Estimated by a model fitted to DFT

Q: What does estimated HSE06 give for a complex of phosphorus replacing a nitrogen atom and an extra, interstitial potassium atom in 2H-AlN?
A: The neutral complex dissociation energy is 0.17 eV.

Task: estimate the ML-HSE06 result for interstitial H next to an extra, interstitial Li atom in polar orthorhombic HfO2.
Answer: binding energy (positive if they attract) (between neutral defects) 3.38 eV

Q: What does estimated HSE06 give for the B_Si-Mg_Si complex in 4H-SiC?
A: The fixed-charge binding energy (q = -3) is -0.86 eV.

Task: estimate the surrogate HSE06 result for vanadium at an interstitial site next to an oxygen substitutional on nitrogen in wurtzite gallium nitride.
Answer: pairing energy (O_N• + vanadium_i•• ⇌ (O_N–vanadium_i)•••, positive means attraction) -1.14 eV

Task: estimate the surrogate HSE06 result for the O_N-Na_i pair in β-Si3N4 (remark: shallow levels aren't counted).
Answer: transition level above valence band (+2/0) 2.8 eV

Q: What does ML-HSE06 give for Ca on the Sc sublattice in the first coordination shell of Al substituting for Sc in bixbyite Sc2O3?
A: The binding energy for all-neutral constituents is 0.56 eV.

Q: What does estimated HSE06 give for Al occupying one B site directly beside the F_N substitutional defect in h-BN (P63/mmc)?
A: The fixed-charge binding energy for Al_B(-2) + F_N(0) → Al_B–F_N(-2) is 3.04 eV.

Task: estimate the ML-predicted HSE06 result for the Ag_In-As_O complex in bixbyite In2O3 (Ia-3) (remark: shallow levels aren't counted).
Answer: E(+1/-1) − E_VBM 2.48 eV

Task: estimate the estimated HSE06 result for In on Sn's site next to Sc on Sn's site in rutile SnO2 (P42/mnm) (remark: shallow levels aren't counted).
Answer: ε(+1/0) above the valence band maximum 0.41 eV

Q: What does surrogate HSE06 give for an As atom occupying an O site beside Al on the Zr site in monoclinic ZrO2?
A: The binding energy of the 0 complex is 1.67 eV.

Q: What does surrogate HSE06 give for the Mg-on-Ga substitution adjacent to one Al atom in place of a host Ga atom in crystalline InGaZnO4, with Ga and Zn ordered in rows (remark: shallow levels aren't counted)?
A: The 0/-1 level relative to the VBM is 0.43 eV.

Task: estimate the surrogate HSE06 result for K at an interstitial site directly beside one S atom in place of a host As atom in In0.5Ga0.5As, with In and Ga in alternate (001) planes (the real alloy is mostly random) (remark: shallow levels aren't counted).
Answer: +2/0 level, VBM-referenced 0.56 eV

Task: estimate the surrogate HSE06 result for the 1NN complex of the Hf-on-Ge substitution with Fe substituting for Ge in quartz-type GeO2 (remark: shallow levels aren't counted).
Answer: transition level above valence band (0/-1) 3.16 eV

Task: estimate the ML-estimated HSE06 result for the B_Ti-La_Sr pair in antiferrodistortive SrTiO3.
Answer: stabilization energy of the pair in B_Ti(+1) + La_Sr(+1) → B_Ti–La_Sr(+2) 0.02 eV

Task: estimate the surrogate HSE06 result for an Al interstitial next to an extra, interstitial As atom in zinc-blende AlAs.
Answer: binding energy at E_F = the valence band's top -0.38 eV

Q: What does ML-estimated HSE06 give for Zr on Ca's site next to interstitial H in CaF2 (Fm-3m) (remark: shallow levels aren't counted)?
A: The thermodynamic charge transition level (+3/+1) from the valence band is 4.43 eV.

Task: estimate the ML-HSE06 result for fluorine in place of one oxygen atom paired with a beryllium atom at an interstitial site in β-Ga2O3.
Answer: E_B (neutral) 0.26 eV

Q: What does ML-predicted HSE06 give for Na substituting for Si and Mg substituting for Si on neighbouring sites in α-quartz SiO2 (remark: shallow levels aren't counted)?
A: The transition level above valence band (-4/-5) is 5.34 eV.

Q: What does ML-predicted r2SCAN give for the 0 state of the interstitial C atom in wurtzite BeO?
A: The long-range migration barrier is 1.56 eV.

Task: estimate the ML-predicted HSE06 result for one O atom in an interstitial position with an extra Cl atom between lattice sites as its nearest neighbour in hexagonal La2O3 (P-3m1) (remark: shallow levels aren't counted).
Answer: E(-1/-3) − E_VBM 2.91 eV

Q: What does ML-estimated HSE06 give for the Mg-on-Hf substitution as a nearest neighbour of a single Ti atom replacing Zr in HfZrO4 (Pc) (an ordered alloy) (remark: shallow levels aren't counted)?
A: The (-3/-4) level measured from the valence band maximum is 5.47 eV.

Task: estimate the estimated HSE06 result for an extra Mn atom between lattice sites and the O monovacancy side by side in cuprite Cu2O.
Answer: energy lowering upon pairing, v_O(0) + Mn_i(+2) → v_O–Mn_i(+2) 0.63 eV

Task: estimate the ML-HSE06 result for Y substituting for Ti next to Na at a site normally held by Ti in anatase TiO2.
Answer: binding energy (positive if they attract) (between neutral defects) 0.5 eV

Task: estimate the ML-predicted HSE06 result for the Sr_Si-Te_N complex in orthorhombic Si2N2O.
Answer: binding energy (positive if they attract) (Sr_Si(+1) + Te_N(+2) → Sr_Si–Te_N(+3)) 2.67 eV